# A fitted model's guesses for possibly hypothetical materials (not calculations)

AlNaRb2Sb2 (Ibam, no. 72) by ML-r2SCAN+rVV10 -> electron effective mass 0.59 electron masses
Mg(0001) [P63/mmc] on top of SrTiO3(100) [Pm-3m] by ML-r2SCAN+rVV10 (remark: this method failed a lab check) -> work of separation 1.39 J/m²
SiO2/HfO2 (amorphous, dipole layer: Sn oxide, cation dose: 3.6×10¹⁴/cm²) by ML-r²SCAN (remark: a learned potential made the glass; this method failed a lab check; the HfO2 is largely crystalline) -> threshold shift -0.016 V
Na2ZnSi2O6 (Fdd2) by ML-r²SCAN (remark: without LO-TO splitting) -> highest zone-center phonon 1057 cm⁻¹
Pd3MgSi2 (C2/m, no. 12) by ML-r²SCAN -> plasma frequency 3.63 eV
CuAsSe3 (P42/mnm, no. 136), arsenic–selenium anti-site defect pair, charge: 0 by ML-r²SCAN -> energy to exchange two nearby atoms 1.30 eV
Cu2YMgGe2 (P-3m1, no. 164) by ML-r²SCAN -> estimated band gap 0.00 eV
In3Rb3KGe12As9 (I4mm, no. 107), missing As atom (v_As) by ML-HSE06 (remark: further charges may be stable) -> transition level above valence band (0/-1) 0.47 eV
Ta3N5(011)–Ni(111) interface by ML-r2SCAN+rVV10 with HSE06 band edges -> electron barrier 0.27 eV
Ru (P63/mmc, no. 194), dilute limit of Pt doping by ML-r²SCAN -> heat of solution from its element 0.10 eV
Bi3AuO6 (P2/m, no. 10) by ML-r²SCAN -> electron effective mass 1.00 electron masses
SrZnAsF (P4/nmm), Li on Zn's site by ML-r2SCAN with HSE06 band edges (remark: further charges may be stable) -> transition level above valence band (0/-1) 0.04 eV
V2SnO6 (P-1, no. 2), Sn vacancy hopping, ion charge: 2, path: the easiest by ML-HSE06 on a learned potential's paths -> migration barrier 1.70 eV
BSe (P-3m1, no. 164) by ML-r2SCAN+rVV10 -> hole mass 0.52 m_e
junction between ZnCdTe (31.25% Zn) and Hg0.375Zn0.125Cd0.5Te (substrate: GaSb(001)) by ML-HSE06 + SOC (remark: this method failed a lab check) -> electron barrier from the first layer into the second -0.55 eV
CaF2(111)–Re(0001) interface by ML-r2SCAN+rVV10 with HSE06 band edges -> electron barrier 3.70 eV
junction between LaScO3 and Ba0.5Pb0.5Zr0.5Sn0.5O3 (substrate: NaSbO3(001)) by an ML model of a dielectric-dependent hybrid + SOC (remark: this method failed a lab check) -> hole barrier from the first layer into the second -0.26 eV
iron-arsenic-tellurium glass (13 at.% Fe, 19 at.% As and 68 at.% Te) by ML-r2SCAN+rVV10 (remark: a learned potential made the glass) -> Young's modulus 21.4 GPa
TaRuSb(110) [F-43m] on top of Ni2Si(100) [Pnma] by ML-r2SCAN+rVV10 (remark: this method failed a lab check) -> work of separation 3.64 J/m²
AlSr3Na3P4 (P63mc, no. 186), missing Al atom (v_Al) by ML-HSE06 (remark: further charges may be stable) -> transition level above valence band (0/-1) 0.89 eV
As3Ga5O12 (Ia-3d, no. 230), Ta on the Ga site (Ta_Ga) by ML-r2SCAN with HSE06 band edges (remark: further charges may be stable) -> transition level above valence band (+1/0) 3.27 eV
HfGeB2Pt2 (F-43m) by ML-r²SCAN -> formation energy -0.43 eV per atom
Ga2ZnCa3 (Cmmm, no. 65) by ML-r²SCAN -> phonon-limited resistivity at 300 K 19.4 μΩ cm
CaPtF6(01-12) [R-3] on top of WC(10-10) [P-6m2] by ML-r2SCAN+rVV10 (remark: this method failed a lab check) -> work of separation 0.61 J/m²
Cs2ZnOF2 (Cmcm), (010) surface, from the bulk band edges by ML-HSE06 -> ionization energy 3.82 eV
junction between InGaP (12.5% In) and In0.25Al0.75As0.9375P0.0625 (substrate: AlAs0.375P0.625(001)) by ML-HSE06 + SOC (remark: this method failed a lab check) -> electron barrier from the first layer into the second -0.29 eV
Ta-Bi-Nb-O glass (cation ratio Ta:Bi:Nb = 40:34:26) by ML-r2SCAN with HSE06's shift (remark: a learned potential made the glass; this method failed a lab check) -> estimated Tauc gap 4.03 eV
Nb8V8MoW (Cmm2) by ML-PBEsol -> formation energy 0.02 eV per atom
URb2O2F4 (C2/m, no. 12), at 300 K by ML-r2SCAN+rVV10 -> isotopically pure lattice thermal conductivity 0.99 W/(m K)
C4H9CdCl3N2O (P21/c), (010) surface by ML-r2SCAN+rVV10 -> surface energy 0.25 J/m²
K2PbNiN6O12 (Fm-3, no. 202) by ML-r2SCAN+U, with HSE06's ε∞ -> static dielectric constant 8.8